Machine-learning estimates for known or invented materials:

Crystal	Symmetry	Case	Theory	Remark	Result
1L-α-In2Se3 (octahedral In down)/Ca2N interface	-	-	ML-r2SCAN+rVV10 with HSE06 band edges	this method failed a lab check	n-type Schottky barrier height -0.2 eV
SrLa3MgMnPt5	Imm2	-	ML-r2SCAN	-	free-carrier plasma frequency 2.7 eV
Ga13Ge28Te28S31 glass	-	-	ML-r2SCAN+rVV10	a learned potential made the glass	density ρ 4.4 g/cm³
AgGaSe2	I-42d	interstitial silver diffusion, ion charge: 1, path: the easiest	ML-r2SCAN on a learned potential's paths	-	migration barrier Em 0.0 eV